Estimated by a model fitted to DFT

formula & functional & remark & work of separation [J/m²] \\
\hline
Ba(110)–La-ended La2SiO5(010) (X1 oxyorthosilicate structure) interface & ML-predicted r²SCAN+rVV10 & this method failed a lab check: a work of adhesion's change between two substrates & 0.8 \\